A dilute Cu solute in La (space group P63/mmc) was studied in ML-DFT-r2SCAN, where its E_sol relative to the pure solute element equals 0.44 eV. A dilute P solute in Ca (space group Fd3̄m, no. 227) was studied in ML-DFT-r2SCAN, where its E_sol relative to the pure solute element equals -2.06 eV.